At the ML-DFT (r2SCAN) level, Nb2AlB in P63/mmc shows a bulk modulus B of 169 GPa.